Surrogate-model predictions for possibly hypothetical materials (not calculations)

ML-r2SCAN meta-GGA run on rubidium bisulfate (RbHSO4) [P21/c] finished: static dielectric constant = 5.3
ML-HSE06 with spin-orbit coupling where it matters, averaged at 300 K, over all directions run on LaAuOSe [P4/nmm], carriers: holes finished: ⟨m_h*⟩ (HSE06) = 0.6 m0
ML-r²SCAN+rVV10 run on I4/mmm Pt2Si(112) on an I41/amd HfSiO4(100) substrate (remark: this method failed a lab check) finished: work of separation = 0.9 J m-2
ML-r2SCAN meta-GGA run on Rb10Ge4MoSe16 [Cm] finished: G = 6 GPa
ML-r2SCAN meta-GGA run on Y8Ga5Fe12Rh2 [Pmmm] finished: bulk modulus K = 97 GPa
ML-RPBE run on CoCrO3 [R3c], (01-12) slab finished: E_ads of CH3 (RPBE) = 0.4 eV
ML-r2SCAN meta-GGA run on Ti5Ge3 on AlSb(110) finished: interfacial energy = 1.0 J m-2
ML-r2SCAN meta-GGA run on Y6MgAl10Co9 [Pmma] finished: ħω_p = 2.0 eV
ML-r2SCAN meta-GGA run on V4ZnGa9 [Cmmm], (021) slab finished: WF = 4.4 eV
ML-r²SCAN+rVV10 with HSE06 band edges run on ordered NaInTe1.5S0.5 [C2], native S interstitial (S_i) (remark: further charges may be stable) finished: (-/0) CTL above the VBM = 1.7 eV
ML-r2SCAN meta-GGA run on W5CSb3 [P63/mcm] finished: G = 52 GPa
ML-r2SCAN meta-GGA run on Pb in Ag at 850 K finished: grain boundary segregation free energy = -0.3 eV
ML-r²SCAN+rVV10 run on amorphous Zn0.71Al0.29Ox (remark: a learned potential made the glass) finished: Young's modulus E = 98 GPa
ML-r2SCAN meta-GGA run on bismuth in tantalum at 850 K finished: grain boundary segregation free energy = -0.7 eV
ML-r²SCAN with HSE06 band edges run on Eu on Ge(001) (remark: this method failed a lab check) finished: n-type Schottky barrier = 0.3 eV
ML-r2SCAN meta-GGA run on amorphous silicon titanium oxynitride (Si0.98Ti0.02O1.66N0.226) (remark: a learned potential made the glass) finished: formation energy per atom = -2.6 eV per atom